Values estimated by a neural network for known or invented materials (not calculations):

O10P2Zn5 (P-1, triclinic), (111)-oriented surface; ML-r²SCAN+U+rVV10; VBM depth below vacuum: 7.02 eV
Hf4AsSe4 (I-43m); ML-r²SCAN+rVV10; bulk modulus: 92 GPa
α2-Ti3Al (0001)/cubic LaAlO3 (110); ML-r²SCAN+rVV10 (remark: this method failed a lab check); ideal work of separation: 2.38 J/m2
CrNiRh2 (P4/mmm, tetragonal); ML-r²SCAN; plasma frequency ωp: 5.87 eV
S-As-Te-Sb glass (24 at.% As, 16 at.% Te and 8 at.% Sb, balance S); ML-HSE06 (remark: a learned potential made the glass); estimated bandgap energy with band tails omitted: 1.99 eV
As2BaSi (I-42d, tetragonal), vacancy-mediated barium self-diffusion, ion charge: 2, path: the easiest; ML-r²SCAN on a learned potential's paths; migration energy: 0.99 eV
Mg2MnO4V (P2/m, monoclinic); ML-r²SCAN+U; estimated band gap: 2.15 eV
Si-W-Mg-O glass (cation ratio Si:W:Mg = 42:32:26); ML-r²SCAN+rVV10 (remark: a learned potential made the glass); mass density (ρ): 4.02 g/cm3
Gd2O9Se3 (P-1, triclinic); ML-r²SCAN; hole effective mass: 5.2 m0
BiGaO3/Ca0.5Pb0.5Hf0.25Ge0.75O3 on LaAlO3(001); an ML model of a dielectric-dependent hybrid + spin-orbit coupling (remark: this method failed a lab check); conduction-band edge of Ca0.5Pb0.5Hf0.25Ge0.75O3 above that of BiGaO3: 0.24 eV
Y2CaCuO4 (P-6m2); ML-r²SCAN; modulus of rigidity: 43.8 GPa
Sn6SrY2 (P6/mmm, hexagonal), (0001)-oriented surface; ML-r²SCAN; electron work function: 3.23 eV
Ti5Ge2Si2 (Cmce), (100) surface; ML-r²SCAN; electron work function: 4.87 eV
amorphous SiO2/HfO2 with an oxide layer of 75% U and 25% Al; ML-r²SCAN (remark: a learned potential made the glass; this method failed a lab check; the HfO2 is largely crystalline); ΔVT: -0.115 V
Ta2Ga6SnO (Pmma); ML-r²SCAN; modulus of rigidity: 69 GPa
Ga4NiRhSr2 (Amm2, orthorhombic); ML-r²SCAN; plasma frequency ωp: 4.21 eV